Estimates, from a fitted model

Each compound, then its ML-estimated bulk modulus [gigapascals]
TeN2: 23
Re₃Ge₆.₉Pt₀.₁: 180
CeGaIn₅: 60
Na2SbCl3F2: 19
Pr₂AlN: 77
Ba₀.₉₂Fe₄Sn₃.₆Sb₈.₄: 76
LiY(S₂O₅)₂: 24
Gd3Y: 38
BaFe₁.₈₇Co₀.₁₃As₂: 69
Na₂O₃Rb₄: 31
Ti₂.₈₆S₃.₅₉O₀.₄₁: 90
C2GeZr3: 180
KAl₂H₇: 19
ScO2: 200
Mg₃As₂O₈ (Cmce, #64): 90
Au0.22Cr0.78Sm2: 46